Machine-learning estimates, not calculations

Calculations on Th(111)/NiSb(10$\bar{1}$0) with estimated r2SCAN+rVV10 yield an interfacial work of separation of 2.5 J/m2.

With estimated r2SCAN+rVV10, we obtain for NiSb$_2$(101)/ZrRu(100) an interfacial work of separation of 3.1 J/m2.

With estimated r2SCAN+rVV10, we obtain for CuRhO$_2$(10$\bar{1}$4)/NdPO$_4$(001) an interfacial work of separation of 1 J/m2.

With estimated r2SCAN+rVV10, we obtain for ZrSi$_2$(001)/CaMg$_2$As$_2$(0001) (remark: this method failed a lab check: work of separation) an interfacial work of separation of 1 J/m2.